Crystal  Space group  Method  Real part of the complex refractive index at 589 nm
F7 O1 P1  No. 4  ML-r²SCAN+rVV10 shifted to the HSE06 gap  1.39